Estimates, from a fitted model

Columns: ML-estimated polycrystalline bulk modulus [GPa]; ML-estimated thermal expansion coefficient [10⁻⁶/K]
Bi2 Mn3 O6 | 77 10.3
As2 O6 Sr1 | 114 8.7
Ba6 Br4 Nb2 O21 | 46.8 25.9
HfZr2 | 97 6.0
Cd3As1.5P0.5 (P42/nmc) | 58 13.2
O7 Os2 Sr2 | 150 7.8
monoclinic Al17 Ti5 Y5 (P2$_{1}$/c, #14) | 93 12.5
In7 S10 | 61 11.6
Zn$_{0.15}$Cu$_{2.85}$N$_{0.98}$O$_{0.05}$ | 118 11.7
Ba2 Co2 Nb1 O8 Y1 | 124 11.8
Mg2 Ni2 S3 Tb2 Te4 | 56 13.3
Mg$_{0.98}$Fe$_{2.02}$O$_{4}$ | 170 8.1
F7 Rh2 Tl1 | 65 15.3
Nb1 Sr1 Zn1 | 53 13.8
Cr2 O12 W3 | 90 1.8
Ce1 Hf3 Nb1 Pd1 Zr1 | 90 8.9